Estimates, from a fitted model

For each compound: ML-estimated bulk modulus [GPa]; ML-estimated heat of formation [eV/at.]; ML-estimated atomic volume Ω [Å³]
TeH6C2S | 10 0.02 13.09
SnAg2Tm | 80 -0.45 20.7
Zn2SiS4 | 60 -0.97 20.4
Al0.22Fe0.78O2H | 150 -1.69 8.59
Ca3Ge2C3O13 | 100 -2.30 11.32
LiCr5S8 | 79 -0.96 17.26
AlNaGe2O6 | 120 -2.42 10.94
ZnV1.99Nb0.01O6 | 77 -2.25 11.18